Machine-learning estimates, not calculations

{"compound": "ferroelectric orthorhombic HfO₂", "system": "zirconium–sulfur complex (ZrHf–SO)", "method": "ML-estimated HSE06", "association energy for neutral defects (positive means attraction) [eV]": 0.01}